Machine-learning estimates, not calculations

Task: estimate the estimated DFT-HSE06 result for Nᵢ migration in polar orthorhombic hafnia (Pca2₁, No. 29) (q = -3).
Answer: migration barrier 1.25 eV